| formula | space group | method | formation energy [eV/atom] |
|---|---|---|---|
| NiPd₁₅Se₁₆ | P2₁, No. 4 | ML-r2SCAN meta-GGA | -0.37 |
| BaAgZnGa₂ | I4̄m2, No. 119 | ML-r2SCAN meta-GGA | -0.34 |
| Rb₂ZnSnSe₄ | Fddd, No. 70 | ML-HSEsol | -0.96 |
| Tl₂PaF₆ | P3̄m1, No. 164 | ML-r2SCAN+rVV10 | -3.21 |